Estimated by a model fitted to DFT

[surrogate hybrid DFT (HSE06)] 2H-WSe2, Ge at the W position complexed with Ge at the W position (GeW–GeW) (remark: shallow levels aren't counted): (−1/−2) thermodynamic transition level above the valence band edge = 0.62 eV
[estimated hybrid DFT (HSE06)] MgO, In at the Mg position complexed with Sc at the Mg position (InMg–ScMg) (remark: shallow levels aren't counted): (+1/0) thermodynamic transition level above the valence band edge = 5.96 eV